Calculated results with some random noise added

When the O vacancy and Mg at a site normally held by Al side by side in α-Al2O3 is calculated with approximate HSE06, the position of the 0/-1 level above the VBM is 4.7 eV.
When C occupying one Si site as a nearest neighbour of Ge on the Si sublattice in α-quartz SiO2 is calculated with approximate HSE06, the neutral binding energy is 0.43 eV.
When the B_C-B_C complex in 3C-SiC is calculated with approximate HSE06, the binding energy when E_F lies at mid-gap is 0.36 eV.
When vacancy-assisted Co on Ti sites (with V_Ti) in TiN (rock-salt) is calculated with approximate r2SCAN (remark: The lowest form has the vacancy as far from the guest as the definition allows, so they may repel, and be kept together only by the definition), the diffusion barrier (in all three dimensions) is 3.06 eV.